# Predictions of a model fitted to DFT for possibly hypothetical materials

- tetragonal Ca2Hg4Zn3Al (#115): ML-DFT (r2SCAN) permittivity at 633 nm (ε1) -11.0
- tetragonal Sc2IrNi (#123): ML-DFT (r2SCAN) permittivity at 633 nm (ε1) -4.2
- orthorhombic In2Co13Tc (#65): ML-DFT (r2SCAN) permittivity at 633 nm (ε1) -7.9
- tetragonal BaNi2Ge2P5N (#107): ML-DFT (r2SCAN) permittivity at 633 nm (ε1) 8.8
- tetragonal Ba2Pt4AgZn3 (#115): ML-DFT (r2SCAN) permittivity at 633 nm (ε1) -2.6
- tetragonal Ni2CuSi (#123): ML-DFT (r2SCAN) permittivity at 633 nm (ε1) -5.9
- rhombohedral YAg2Au2Zn2 (#166): ML-DFT (r2SCAN) permittivity at 633 nm (ε1) -13.4
- Ta3Nb4W (P4/mmm): ML-DFT (r2SCAN) permittivity at 633 nm (ε1) -1.0